To the reader: each result here is what a machine-learned model estimates the named functional would give, not a calculation or measurement. Some random noise has been added.

For interstitial Mo paired with the Li_i defect at nearest-neighbour distance in zircon, ZrSiO4 (remark: all defects neutral), the ML-predicted HSE06 pairwise binding energy is 0.7 eV.
[ML-predicted HSE06] The neutral binding energy (referenced to the two isolated neutral defects, positive if pairing is favoured) for the Ru interstitial and the Co interstitial in adjacent positions in the wurtzite AlN lattice is 0.9 eV.
The short answer is that the ML-predicted HSE06 pairing energy (isolated neutral defects minus neutral pair, positive if bound) for ZnS containing Cu occupying one Zn site and interstitial vanadium as nearest neighbours is 3.82 eV.
Based on ML-predicted HSE06, the association energy (energy released on pairing, with all species neutral) for Pd at a site normally held by Mo in the first coordination shell of Pt on the Mo sublattice in monolayer MoS2 is estimated at 1.46 eV.
If ML-predicted HSE06 is used for interstitial Mo next to the Ti interstitial in 3C-SiC, the resulting pair binding energy (energy of the isolated neutral defects minus that of the neutral pair) is about 2.8 eV.
ML-predicted HSE06 predicts the binding energy (drop in energy from two distant neutral defects to one neutral pair) for Ba at a site normally held by Zr adjacent to an interstitial Na atom in HfZrO4 to be 4.9 eV.
Based on ML-predicted HSE06, the binding energy (separated minus paired, all defects neutral) for the 1NN complex of substitutional Co on the Y site with an empty Y lattice site in bixbyite Y2O3 is estimated at about 0.6 eV.
System: interstitial Zr and Fe occupying one Al site on neighbouring sites in Al2O3 (R-3c); functional: ML-predicted HSE06; defect-pair binding energy (all species neutral, positive for attraction): 4.6 eV.
Evaluating the association energy (energy released on pairing, with all species neutral) for the Sb_Ge substitutional defect directly beside a single Cl atom replacing O in quartz-type GeO2 with ML-predicted HSE06 gives 1.3 eV.
For the S interstitial directly beside Mo on the Zn sublattice in ZnTe (F-43m), the neutral binding energy (referenced to the two isolated neutral defects, positive if pairing is favoured) at the ML-predicted HSE06 level of theory is 3.1 eV.
Density functional theory with ML-predicted HSE06 puts the pairing energy (isolated neutral defects minus neutral pair, positive if bound) for Ga occupying one W site with Si substituting for W as its nearest neighbour in monolayer WSe2 at 1.3 eV.
In the case of H at a site normally held by Se paired with the Zr adatom at nearest-neighbour distance in monolayer WSe2 (remark: all defects neutral), the defect-pair binding energy from ML-predicted HSE06 is 2.7 eV.
At the ML-predicted HSE06 level, the defect-defect binding energy for InP (F-43m) containing the N interstitial and the Sb-on-In substitution as nearest neighbours (remark: all defects neutral) is 1.28 eV.
Going by ML-predicted HSE06, the pair stabilization energy (energy saved by combining two neutral defects into a neutral complex) for Co at an interstitial site paired with Cu at an interstitial site at nearest-neighbour distance in hafnon, HfSiO4 should be 0.1 eV.
Note that the ML-predicted HSE06 defect-pair binding energy (all species neutral, positive for attraction) for the first-neighbour pair formed by Cr on the Zn sublattice and the Pd-on-Zn substitution in zinc-blende ZnSe is about 1.19 eV.
ML-predicted HSE06 | Ag at an interstitial site paired with Au occupying one Be site at nearest-neighbour distance in BeO | defect binding energy (pair and separate parts all uncharged, positive means bound) | 6.18 eV
Method: ML-predicted HSE06; property: neutral binding energy (referenced to the two isolated neutral defects, positive if pairing is favoured); structure: one S atom in place of a host O atom paired with Zr occupying one Al site at nearest-neighbour distance in Al2O3 (R-3c); value: about 0.0 eV.
Within the ML-predicted HSE06 approximation, the binding energy (energy released when two neutral defects form a neutral pair) for As at a site normally held by O immediately neighbouring a single O vacancy in wurtzite BeO takes the value about 3.38 eV.
